Machine-learning estimates, not calculations

At the ML-estimated r2SCAN+rVV10 level, F-43m AlSb(110) on Fddd Sc2Se3(001) shows a work per unit area to separate the interface into two free surfaces of 0.52 J/m2. At the ML-estimated r2SCAN+rVV10 level, P63/mmc Zn(0001) on Pnma Ca3AsN(100) (remark: this method failed a lab check: work of separation) shows a work per unit area to separate the interface into two free surfaces of 1.29 J/m2. According to ML-estimated r2SCAN+rVV10, PdGa(110) [P213] grown on BaTiF6(10-10) [R-3m] (remark: this method failed a lab check: work of separation) has a work per unit area to separate the interface into two free surfaces of 0.3 J/m2. At the ML-estimated r2SCAN+rVV10 level, Ru(0001) on top of N-terminated Ti3AlN(111) (remark: this method has passed no lab check, and failed one on pairs that react) shows a reversible work per unit area to separate the interface into two free surfaces of 4.51 J/m2. According to ML-estimated r2SCAN+rVV10, P4/nmm ZrSiSe(001) on P63/mmc GaS(0001) (remark: this method failed a lab check: work of separation) has a work per unit area to separate the interface into two free surfaces of 0.22 J/m2. At the ML-estimated r2SCAN+rVV10 level, Pm-3m PrHg(110) on Fm-3m Ni(111) shows a work per unit area to separate the interface into two free surfaces of 3.08 J/m2. At the ML-estimated r2SCAN+rVV10 level, Pd2Si(0001) [P-62m] grown on LaPt2(111) [Fd-3m] shows a work per unit area to separate the interface into two free surfaces of 2.91 J/m2. According to ML-estimated r2SCAN+rVV10, FePt(100) [P4/mmm] grown on ZnSnF6(01-12) [R-3] (remark: this method failed a lab check: work of separation) has a work per unit area to separate the interface into two free surfaces of 0.93 J/m2.